Predictions of a model fitted to DFT for known or invented materials (not first-principles results).

formula & space group & system & functional & remark & ε(+1/0) − Ev [eV] \\
\hline
Ra3ThS7 & Imm2 & V_S & ML-DD-RSH-CAM & further charges may be stable & 1.10 \\